Predictions of a model fitted to DFT for known or invented materials (not first-principles results):

ML-r²SCAN+rVV10 on a learned potential's paths run on Cs6CdGeSb4 (P21/m), Cd migration by the vacancy mechanism, charge: 2, path: the easiest finished: diffusion energy barrier = 1.01 eV
ML-r²SCAN+rVV10 on a learned potential's paths run on cesium sodium bismuth selenide CsNa2Bi3Se6 (No. 2), Se vacancy (V_{Se}) diffusion, ion charge: -2, path: the easiest finished: diffusion energy barrier = 0.83 eV
ML-r²SCAN+rVV10 on a learned potential's paths run on La2SbIn (No. 123), La vacancy (V_{La}) diffusion, path: the easiest finished: diffusion energy barrier = 1.21 eV
ML-r²SCAN on a learned potential's paths run on intermetallic K2Cd17 (No. 166), Cd interstitial migration, path: the easiest finished: diffusion energy barrier = 0.19 eV
ML-r²SCAN on a learned potential's paths run on YSi3N5 (No. 19), Y vacancy (V_{Y}) diffusion, ion charge: 3, path: the easiest finished: diffusion energy barrier = 3.11 eV
ML-r²SCAN on a learned potential's paths run on intermetallic Cr2Pd6Au (No. 69), Pd vacancy (V_{Pd}) diffusion, path: the easiest finished: diffusion energy barrier = 1.06 eV
ML-HSE06 on a learned potential's paths run on Yb2Te4O11 (No. 15), Yb vacancy (V_{Yb}) diffusion, ion charge: 3, path: the easiest finished: diffusion energy barrier = 2.06 eV
ML-r²SCAN+U on a learned potential's paths run on Mn2La2O7 (Fd-3m), La migration by the vacancy mechanism, charge: 3, path: the easiest finished: diffusion energy barrier = 2.74 eV
ML-r²SCAN on a learned potential's paths run on niobium cobalt silver boride Nb4CoAgB4 (No. 225), B vacancy (V_{B}) diffusion, path: the easiest finished: diffusion energy barrier = 2.54 eV
ML-r²SCAN on a learned potential's paths run on tantalum niobium gallium boride TaNbGaB (No. 164), Ga vacancy (V_{Ga}) diffusion, path: the easiest finished: diffusion energy barrier = 0.75 eV
ML-r²SCAN on a learned potential's paths run on MnN2Se2 (No. 12), N vacancy (V_{N}) diffusion, path: the easiest finished: diffusion energy barrier = 0.90 eV
ML-r²SCAN+U on a learned potential's paths run on CdO (Fm-3m), O migration by the vacancy mechanism, charge: -2, path: the easiest finished: diffusion energy barrier = 1.32 eV
ML-r²SCAN on a learned potential's paths run on D022 TaGa3, Ga interstitial migration, path: the easiest finished: diffusion energy barrier = 0.64 eV
ML-r²SCAN+rVV10 on a learned potential's paths run on nickel telluride NiTe2 (No. 164), Te vacancy (V_{Te}) diffusion, path: the easiest finished: diffusion energy barrier = 1.06 eV
ML-HSE06 on a learned potential's paths run on potassium sodium thorium oxide K3NaTh2O6 (No. 15), Th interstitial migration, ion charge: 2, path: the easiest finished: diffusion energy barrier = 1.58 eV
ML-HSE06 on a learned potential's paths run on beryllium zinc sulfide BeZn4S5 (No. 119), Zn vacancy (V_{Zn}) diffusion, ion charge: 2, path: the easiest finished: diffusion energy barrier = 1.17 eV
ML-r²SCAN on a learned potential's paths run on beryllium carbide Be2C (No. 162), Be vacancy (V_{Be}) diffusion, path: the easiest finished: diffusion energy barrier = 0.82 eV
ML-r²SCAN+U on a learned potential's paths run on MnSiO3 (No. 148), O vacancy (V_{O}) diffusion, ion charge: -2, path: the easiest finished: diffusion energy barrier = 0.84 eV
ML-r²SCAN on a learned potential's paths run on AuSb2 (P21/c), Au migration by the vacancy mechanism, path: the easiest finished: diffusion energy barrier = 1.43 eV
ML-r²SCAN on a learned potential's paths run on Rh (No. 194), Rh vacancy (V_{Rh}) diffusion, path: the easiest finished: diffusion energy barrier = 1.62 eV
ML-r²SCAN+rVV10 on a learned potential's paths run on zinc scandium sulfide ZnSc6S4 (No. 63), Zn vacancy (V_{Zn}) diffusion, path: the easiest finished: diffusion energy barrier = 1.96 eV
ML-r²SCAN+rVV10 on a learned potential's paths run on indium phosphide InP (No. 216), In vacancy (V_{In}) diffusion, ion charge: 3, path: the easiest finished: diffusion energy barrier = 1.58 eV
ML-r²SCAN on a learned potential's paths run on NiV2Te4 (C2/m), Te migration by the vacancy mechanism, path: the easiest finished: diffusion energy barrier = 1.03 eV
ML-r²SCAN on a learned potential's paths run on Na5CuO2Se (No. 123), O vacancy (V_{O}) diffusion, ion charge: -2, path: the easiest finished: diffusion energy barrier = 1.06 eV
ML-r²SCAN on a learned potential's paths run on tantalum aluminum arsenide Ta4AlAs3 (No. 194), Al vacancy (V_{Al}) diffusion, path: the easiest finished: diffusion energy barrier = 1.43 eV
ML-r²SCAN+rVV10 on a learned potential's paths run on Tl2SnClF5 (No. 107), Tl vacancy (V_{Tl}) diffusion, ion charge: 2, path: the easiest finished: diffusion energy barrier = 0.62 eV
ML-r²SCAN on a learned potential's paths run on La10CeAl3Pt4Rh (No. 107), Al vacancy (V_{Al}) diffusion, path: the easiest finished: diffusion energy barrier = 1.70 eV
ML-r²SCAN on a learned potential's paths run on intermetallic Ag9Au17Bi (No. 44), Au vacancy (V_{Au}) diffusion, path: the easiest finished: diffusion energy barrier = 0.55 eV
ML-r²SCAN on a learned potential's paths run on ErFeN2 (Pna21), Er migration by the vacancy mechanism, charge: 2, path: the easiest finished: diffusion energy barrier = 1.92 eV
ML-r²SCAN on a learned potential's paths run on intermetallic LaCu4 (No. 139), Cu interstitial migration, path: the easiest finished: diffusion energy barrier = 0.14 eV
ML-HSE06 on a learned potential's paths run on Ti3Si3PoPbO15 (No. 4), Ti interstitial migration, ion charge: 4, path: the easiest finished: diffusion energy barrier = 1.86 eV
ML-r²SCAN on a learned potential's paths run on Rb2SrSb4O12 (No. 148), Sb interstitial migration, ion charge: 2, path: the easiest finished: diffusion energy barrier = 1.51 eV